formula, space group, system, functional, remark, result
Ga2Cu3Au, Imm2, -, ML-DFT (r2SCAN), -, bulk modulus 128 GPa
Sn11H10BrNO2, P21, -, ML-r²SCAN+rVV10, -, hole mass 0.96 m_e
"CoMo/a-HfO2 interface, with 2 O/nm² at the interface", -, -, ML-DFT (r2SCAN), a learned potential made the glass; this method failed a lab check, effective work function 4.31 eV
LaZr2Sb, Cmcm, -, ML-r²SCAN+rVV10, -, estimated band gap 0.00 eV
Ag2TeMg, Cm, -, ML-r²SCAN+rVV10, -, plasma frequency 2.07 eV
amorphous GaInAlOx (Ga:In:Al = 59:22:19), -, -, ML-r²SCAN with HSE06's shift, a learned potential made the glass; this method failed a lab check, estimated Tauc gap 3.12 eV
"junction between In0.75Al0.25As and In0.4375Al0.5625Sb, coherently strained to (001)-oriented GaSb", -, -, ML-HSE06 with spin–orbit coupling, this method failed a lab check, electron barrier from the first layer into the second 1.04 eV
amorphous Zr–Ni (63 at.% Zr and 37 at.% Ni), -, -, ML-DFT (r2SCAN), a learned potential made the glass, density 7.21 g/cm³
"junction between β-Al1.5In0.25Ga0.25O3 and β-AlGaO3, coherently strained to (−201)-oriented β-Al1.25Ga0.75O3", -, -, an ML model of a dielectric-dependent hybrid with spin–orbit coupling, this method failed a lab check, hole barrier from the first layer into the second 0.10 eV
Sc5MnCu4, P4/mmm, -, ML-DFT (r2SCAN), -, shear modulus 42.1 GPa
silver(001)/rutile-structured iridium oxide (100) stack, -, -, ML-r²SCAN+rVV10, this method failed a lab check, work of separation 1.78 J/m²
Mg3Cu2Ni2Pd7, Pmma, -, ML-DFT (r2SCAN), -, plasma frequency 4.05 eV
Ti6GaSb, Pm-3, -, ML-DFT (r2SCAN), -, formation energy -0.37 eV/atom
Ba3GeS2, P-3m1, "migration of the sulfur vacancy, path: the easiest", ML-r²SCAN on a learned potential's paths, -, migration barrier 1.85 eV
silicon(110) with a Lu5Si3 overlayer, -, -, ML-r²SCAN with HSE06 band edges, this method failed a lab check, electron barrier 0.34 eV
Sm2TiO5, R-3, -, ML-hybrid DFT (HSE06), -, electronic permittivity 4.16
Cs2SnS3, P21/c, T/K = 300, ML-r²SCAN+rVV10, -, isotopically pure lattice thermal conductivity 0.36 W/(m K)
In0.6875Al0.0625Ga0.25As/AlP0.4375Sb0.5625 on InP(001), -, -, ML-HSE06 with spin–orbit coupling, this method failed a lab check, hole barrier from the first layer into the second 0.06 eV
K2NiNp3O12, P-1, -, ML-r²SCAN+U, -, electron effective mass 12.1 m_e
LiSi2N3, Cmc21, "H_i, in the growth regime where the defect forms most readily", ML-r²SCAN with HSE06 band edges, further charges may be stable, formation energy with Fermi level in mid gap 2.14 eV
Y3Zr2C4(01-14), P-3m1, -, ML-DFT-PBEsol, -, work function 3.17 eV
amorphous In0.39Zn0.35Ga0.18Sn0.08Ox, -, -, ML-r²SCAN+rVV10, a learned potential made the glass, Young's modulus 106 GPa
Mg5CdS6, C2/m, Tm_Cd, ML-r²SCAN with HSE06 band edges, further charges may be stable; 4f levels left out, transition level above valence band (+1/0) 3.05 eV
MgRh2O4, C2/c, temperature: 300, ML-DFT (r2SCAN), -, mean lattice thermal conductivity with one isotope of each element at 300 K by the Boltzmann equation in r2SCAN 25.6 W/(m K)